## Pb1 Te2 Tl2 in P1̄
ML-DFT-r2SCAN results
r2SCAN gap without the coupling: 0.69 eV

## Cd2 H2 Mg2 O5 in P3̄m1
ML-DFT-r2SCAN results
r2SCAN gap without the coupling: 1.85 eV

## PbSnI4 in P2/m
ML-DFT-r2SCAN results
r2SCAN gap without the coupling: 2.21 eV

## Cs2TiBr6 in Fm-3m
ML-DFT-r2SCAN results
r2SCAN gap without the coupling: 1.87 eV

## I7 Po1 Ta3 in I4/mmm
ML-DFT-r2SCAN results
r2SCAN gap without the coupling: 0.64 eV

## Bi1 Gd1 O6 Pb1 Sr1 in P1̄
ML-DFT-r2SCAN results
r2SCAN gap without the coupling: 1.67 eV

## Rb2Ag2HfSe4 in P1
ML-DFT-r2SCAN results
r2SCAN gap without the coupling: 2.07 eV

## Hf3 O9 Pd1 W1 in P1
ML-DFT-r2SCAN results
r2SCAN gap without the coupling: 0.91 eV

## MgCdSi2As4 in I-4
ML-DFT-r2SCAN results
r2SCAN gap without the coupling: 1.52 eV

## gallium antimonate (GaSbO₄) in P2/c
ML-DFT-r2SCAN results
r2SCAN gap without the coupling: 2.26 eV

## Al6 Ca2 O12 Ra1 in P6̄
ML-DFT-r2SCAN results
r2SCAN gap without the coupling: 4.72 eV

## (NH4)2CaFe(CN)6 in P21/c
ML-DFT-r2SCAN results
r2SCAN gap without the coupling: 4.66 eV